Approximate values from a learned model for real and hypothetical materials (not first-principles results).

crystal & symmetry & theory & remark & result \\
\hline
Nb2PtSe2O4 & C2/m, monoclinic & ML-r2SCAN+rVV10 & - & color coordinate L* 61.6 \\
Cs2AgAuCl4 & Imma, orthorhombic & ML-r2SCAN+rVV10 shifted to the HSE06 gap & - & Δn(λ → ∞) 0.084 \\
Ca2CrTe3 & P21/m & ML-r2SCAN+rVV10 & - & A^U 0.83 \\
Al2Ga2Ag4Te8S & Pcca, orthorhombic & ML-r2SCAN+rVV10 shifted to the HSE06 gap & - & theoretical maximum power conversion efficiency of a 0.5 μm thick solar cell from direct absorption 25.8 % \\
ScF3 & Cmcm, orthorhombic & ML-r²SCAN & - & vibrational frequency with the highest IR intensity 432 cm-1 \\
SrLi4Lu3CuO8 & I4_1/amd, tetragonal & ML-r²SCAN & - & electron polaron coupling constant α 2.95 \\
amorphous Sb36Ti43Se21 & - & ML-r2SCAN+rVV10 & a learned potential made the glass & mean coordination 7.0 \\
RbKNi4Co2O12 & C2/m, monoclinic & ML-r2SCAN+U shifted to the HSE06 gap & - & RI at 589 nm 2.60 \\
Ca6HfTi2Sn3N12 & P4/mmm & ML-r²SCAN & - & Debye temperature from the mean lattice vibrational frequency 640 K \\
PtAg5 & P4/mmm, tetragonal & ML-r²SCAN & - & elastic constant C66 34.7 GPa \\
K4Sn2OH10 & I4/mmm, tetragonal & ML-r2SCAN+rVV10 shifted to the HSE06 gap & - & refractive index at 589 nm for light polarized along c 1.81 \\
MoAl3 & P2_1/c, monoclinic & ML-r²SCAN & - & R(450 nm) 50.0 % \\
Mg5Ti2In5Co2 & P4/mmm, tetragonal & ML-r²SCAN & - & crystal binding energy relative to isolated atoms 2.95 eV atom⁻¹ \\
C6H8Na2O11Ti2 & I-4, tetragonal & ML-r2SCAN+rVV10 shifted to the HSE06 gap & - & theoretical maximum power conversion efficiency of a 0.5 μm thick solar cell from direct absorption 0.1 % \\
Cd3SiO5 & P63mc & ML-r²SCAN & - & lattice contribution to the permittivity ε_latt 8.1 \\
EuPdSi3 & I4mm, tetragonal & ML-r2SCAN+U & - & spin-wave bandwidth 2.5 meV \\